- CuInP2Se6 (Fdd2), point defect F_Se: ML-r2SCAN with HSE06 band edges (remark: further charges may be stable) (0/-) defect level above the top of the valence band 0.94 eV
- Se-Ge-Te glass (20 at.% Ge and 9 at.% Te, balance Se): ML-r2SCAN+rVV10 (remark: a learned potential made the glass) elastic modulus 13.6 GPa
- phosphorus silicon boron magnesium oxide glass (P0.39Si0.38B0.12Mg0.11O2.025): ML-r2SCAN with HSE06's shift (remark: a learned potential made the glass; this method failed a lab check) estimated Tauc gap 7.52 eV
- Zr0.9Zn0.1O1.9–4H-SiC interface: ML-r2SCAN with hybrid band edges (remark: a learned potential made the glass; this method failed a lab check) conduction band lineup (insulator measured from the semiconductor) 0.33 eV
- Os3Ga7 (Im-3m): ML-r2SCAN formation energy from the elements -0.11 eV per atom
- ZnBeS2 (P3m1): ML-r2SCAN high-frequency dielectric constant ε_∞ (r2SCAN) 5.22
- Rb2AgAuBr6 (I4/mmm): ML-r2SCAN+rVV10 formation energy from the elements -1.01 eV per atom
- ordered Cs0.5K3Rb1.5Ac2AgI12 (P2_1/c): ML-HSE06 estimated VBM–CBM gap 3.96 eV
- CaAg8Zn4 (I4/mmm): ML-r2SCAN ħω_p 6.33 eV
- Hg3OCl4 (P213), neutral O vacancy, O-rich: ML-r2SCAN E_f 1.49 eV
- Mn2NbFe4NiB9 (P1): ML-r2SCAN shear modulus G 160 GPa
- BaMn2Ge2 (I4/mmm): ML-r2SCAN bulk resistivity at room temperature 96 μΩ·cm
- CsAuP2S7(010) surface (C2/c), from the bulk band edges: ML-HSE06 VBM depth below vacuum 6.06 eV
- amorphous SiO2/HfO2 with an oxide layer of 75% Ti and 25% Ra: ML-r2SCAN (remark: a learned potential made the glass; this method failed a lab check; the HfO2 is largely crystalline) threshold voltage shift -0.479 V
- SrPtO2 (Pccm): ML-r2SCAN+rVV10 estimated VBM–CBM gap 1.40 eV
- interface of CaSnxTi1−xO3 (x = 0.25) with SrZrxSn1−xO3 (x = 0.5) on a (001) SrTiO3 substrate: an ML model of a dielectric-dependent hybrid + spin-orbit coupling (remark: this method failed a lab check) conduction band lineup (second layer measured from the first layer) 2.29 eV